# Learned estimates of DFT results for real and hypothetical materials

* Ca<sub>4</sub>SbNTe [C2/c]: ML-r²SCAN+rVV10 hole mass 0.49 m_e
* NaSe [C2/m]: ML-HSE06 with spin–orbit coupling hole mass 1.13 m_e
* MgSb<sub>2</sub>O<sub>6</sub> [P-31m]: ML-r²SCAN, averaged at 300 K, over all directions mean hole mass 3.9 mₑ
* CdNi(GeO<sub>3</sub>)<sub>2</sub> [P1]: ML-r²SCAN+U hole mass 6.5 m_e
* K<sub>2</sub>SrUS<sub>4</sub> [P2/m]: ML-r²SCAN+rVV10 hole mass 2.66 m_e
* Si<sub>16</sub>C<sub>15</sub>Ti [Pm]: ML-r²SCAN, averaged at 300 K, over all directions mean hole mass 0.84 mₑ
* Cs<sub>2</sub>TlAsF<sub>6</sub> [Fm-3m]: ML-r²SCAN hole mass 0.35 m_e
* C<sub>28</sub>H<sub>18</sub>N<sub>4</sub>O<sub>2</sub> [P-1]: ML-r²SCAN+rVV10 hole mass 5.8 m_e
* K<sub>4</sub>Mn<sub>2</sub>TlCu<sub>3</sub>Cl<sub>15</sub> [P-1]: ML-r²SCAN+U+rVV10 hole mass 3.15 m_e
* Mg(C<sub>2</sub>NF<sub>3</sub>)<sub>2</sub>(AsF<sub>6</sub>)<sub>2</sub> [P2<sub>1</sub>/c]: ML-r²SCAN+rVV10 hole mass 26.3 m_e
* K<sub>2</sub>MnBr<sub>5</sub> [P4/mmm]: ML-r²SCAN+U+rVV10 hole mass 1.18 m_e
* KCd(CO3)F [P-6c2]: ML-r²SCAN hole mass 4.7 m_e
* SmY<sub>3</sub>Ti<sub>4</sub>O<sub>14</sub> [R-3m]: ML-r²SCAN hole mass 1.58 m_e
* IrClBr [P21/m]: ML-r²SCAN+rVV10 hole mass 1.52 m_e
* VCu<sub>8</sub>W<sub>2</sub>O<sub>17</sub> [P3]: ML-r²SCAN+U hole mass 9.7 m_e
* ScGa<sub>3</sub>(BSe<sub>3</sub>)<sub>4</sub> [P-62c]: ML-r²SCAN+rVV10, averaged at 300 K mean hole mass 1.83 mₑ